AgZn2AlS4 (space group I-42m), Si_Al center by ML-DFT-HSE06 (remark: further charges may be stable) => (+/0) charge transition level above the VBM 3.04 eV
K2SrAs4O12 (space group I-4), N_O center by ML-r2SCAN with HSE06 band edges (remark: further charges may be stable) => (+/0) charge transition level above the VBM 1.05 eV
Cd2ZnO3 (space group Imm2), In_Cd center by ML-DD-RSH-CAM (remark: further charges may be stable) => (+/0) charge transition level above the VBM 1.92 eV
Ag2ZnIn2S5 (space group Cm), Sn_In center by ML-DFT-HSE06 (remark: further charges may be stable) => (+/0) charge transition level above the VBM 1.17 eV
ErPSe4 (space group I41/amd), Zr_Er center by ML-r2SCAN with HSE06 band edges (remark: further charges may be stable; 4f levels left out) => (+/0) charge transition level above the VBM 1.53 eV
GaPO4 (space group P3121), N_O center by ML-r2SCAN with HSE06 band edges (remark: further charges may be stable) => (+/0) charge transition level above the VBM 1.43 eV
ZrMo2O8 (space group C2/m), interstitial H by ML-r2SCAN+rVV10 with HSE06 band edges (remark: further charges may be stable) => (+/0) charge transition level above the VBM 3.49 eV
ordered Mg0.25Hg0.25Cd0.5Se (space group I-42m), Al_Mg center by ML-DFT-HSE06 (remark: further charges may be stable) => (+/0) charge transition level above the VBM 1.61 eV
Pb5Ti5O14 (space group P1), H_i center by ML-DFT-HSE06 (remark: further charges may be stable) => (+/0) charge transition level above the VBM 1.12 eV
MgGeO3 (space group Cmcm), Li on Mg's site by ML-DD-RSH-CAM (remark: further charges may be stable) => (+/0) charge transition level above the VBM 1.09 eV
ZnSnO3 (space group R3c), N on O's site by ML-DFT-HSE06 (remark: further charges may be stable) => (+/0) charge transition level above the VBM 0.93 eV
PdGeO4 (space group C2/m), H_i center by ML-DFT-HSE06 (remark: further charges may be stable) => (+/0) charge transition level above the VBM 2.11 eV